hexagonal Sr3Ir3Ga2B (P-62m); ML-r2SCAN; interband ε2 averaged over 800–2500 nm: 28.1
hexagonal CaHfRh2Sb2 (P63/mmc); ML-r2SCAN; interband ε2 averaged over 800–2500 nm: 15.0
orthorhombic Ba2Ir5B4 (Fmmm); ML-r2SCAN; interband ε2 averaged over 800–2500 nm: 17.4
tetragonal Y2ZnIrB2N2 (P4/mmm); ML-r2SCAN; interband ε2 averaged over 800–2500 nm: 14.9
LaGe6 (Cmcm); ML-r2SCAN; interband ε2 averaged over 800–2500 nm: 42.1
monoclinic Ca3Cu2Sn2 (C2/m); ML-r2SCAN; interband ε2 averaged over 800–2500 nm: 18.0
Y2ScPtIn4 (Amm2); ML-r2SCAN; interband ε2 averaged over 800–2500 nm: 31.0
tetragonal Hf3Mg4Zr16Ni (P4/mcc); ML-r2SCAN; interband ε2 averaged over 800–2500 nm: 50.6
hexagonal Fe2Co3Te (P63/m); ML-r2SCAN; interband ε2 averaged over 800–2500 nm: 35.3
GeTaWS7 (P2/m); ML-r²SCAN+rVV10; interband ε2 averaged over 800–2500 nm: 6.2
La2CrAlC (P4/mmm); ML-r2SCAN; interband ε2 averaged over 800–2500 nm: 27.9
tetragonal La5V3O (I4/mcm); ML-r2SCAN; interband ε2 averaged over 800–2500 nm: 46.4